A fitted model's guesses for real and hypothetical materials

Task: estimate the ML-DFT (r2SCAN) result for TaB3 (space group C2/m, monoclinic).
Answer: absorption of a small sphere in water (700 to 1350 nm) 4.38 μm²/μm³